These calculated values have been blurred a little, so none is exact.

Our approximate r²SCAN+rVV10 with HSE06 band edges estimate of the electron barrier from the lower sheet into the upper for monolayer GaGeTe stacked on monolayer BiI<sub>3</sub> is about 0.83 eV.
The value we adopt for the approximate r²SCAN+rVV10 with HSE06 band edges electron barrier from the lower sheet into the upper of monolayer Mo<sub>x</sub>W<sub>1−x</sub>Se<sub>2</sub> (x = 0.75) stacked on monolayer HfNCl is about 0.66 eV.
[approximate r²SCAN+rVV10 with HSE06 band edges] The electron barrier from the lower sheet into the upper for monolayer WTe<sub>2</sub> stacked on monolayer HfS<sub>2</sub> (remark: unreliable, as it has next to no gap) is 0.98 eV.
Within approximate r²SCAN+rVV10 with HSE06 band edges, the electron barrier from the lower sheet into the upper for monolayer BiTeCl stacked on monolayer phosphorene (remark: unreliable, as it has next to no gap) comes to about -1.48 eV.
Based on approximate r²SCAN+rVV10 with HSE06 band edges, the electron barrier from the lower sheet into the upper for monolayer SbI<sub>3</sub> stacked on monolayer GaSe is estimated at -0.55 eV.
Density functional theory with approximate r²SCAN+rVV10 with HSE06 band edges puts the electron barrier from the lower sheet into the upper for monolayer ZnPS<sub>3</sub> stacked on monolayer phosphorene at about 0.9 eV.
Going by approximate r²SCAN+rVV10 with HSE06 band edges, the electron barrier from the lower sheet into the upper for monolayer TeO<sub>2</sub> stacked on monolayer GaS should be about 0.35 eV.
Result for MoTe2 on phosphorene, approximate r²SCAN+rVV10 with HSE06 band edges level, electron barrier from the lower sheet into the upper: 0.40 eV.
For monolayer YOI stacked on monolayer WS<sub>2</sub>, we find the approximate r²SCAN+rVV10 with HSE06 band edges electron barrier from the lower sheet into the upper to be 1.59 eV.
In the case of monolayer In2Se3-oct stacked on monolayer MoO<sub>3</sub> (remark: unreliable, as it has next to no gap), the electron barrier from the lower sheet into the upper from approximate r²SCAN+rVV10 with HSE06 band edges is 1.10 eV.
Checked the approximate r²SCAN+rVV10 with HSE06 band edges electron barrier from the lower sheet into the upper for monolayer BiOCl stacked on monolayer GeH and got -1.44 eV.
[approximate r²SCAN+rVV10 with HSE06 band edges] The electron barrier from the lower sheet into the upper for monolayer ZrSeS stacked on monolayer WTe<sub>2</sub> (remark: unreliable, as it has next to no gap) is -1.23 eV.
